## MgGa2/GaN(0001) metal-semiconductor junction
ML-r²SCAN results
interfacial energy: 0.92 J/m2

## Ge13Sb11Se14Te62 glass
an ML model of a learned potential results
volumetric mass density: 5.41 g cm⁻³

## ordered AgS1.5Se0.5 (100) surface (space group P2_1)
ML-r²SCAN results
ionisation energy: 5.24 eV

## Zn8TeSe2S5 (space group P-42m)
ML-r²SCAN results
ε_inf: 6.00

## Bi2S6O21 (space group P-1), N incorporated on the O sublattice, optimal growth conditions for forming the defect
ML-r2SCAN with HSE06 band edges results
remark: further charges may be stable
E_form (E_F at midgap): 2.14 eV

## LaFeAl11 (10-1) surface (space group C2/m)
ML-r²SCAN results
work function: 3.98 eV

## cubic Gd2O3(110)/rhombohedral RbYS2(10-11) interface
ML-r2SCAN+rVV10 with HSE06 band edges results
remark: 4f levels left out
valence band offset ΔE_v (positive if lower in the substrate): -0.94 eV

## LaAl0.5Lu0.5O3–NaTa0.5Sb0.5O3 heterointerface on a (001) LaScO3 substrate
an ML model of a dielectric-dependent hybrid with spin–orbit coupling results
remark: this method failed a lab check
valence band offset ΔE_v (positive if lower in the second layer): 0.48 eV

## Hf3O3N2 (space group P1)
ML-HSE results
ε_inf: 4.92

## AgCuZn2Bi2B2S8 (space group P2)
ML-r²SCAN results
lattice contribution to the thermal conductivity at 300 K (directional average, single isotope per element, r2SCAN + BTE): 1.13 W/(m K)

## amorphous Ge23Si15Se31Te31
an ML model of a learned potential results
volumetric mass density: 4.32 g cm⁻³

## amorphous Hf56Al44 oxynitride with 34% N
ML-r2SCAN+rVV10 results
remark: a learned potential made the glass
energy of formation: -2.80 eV/atom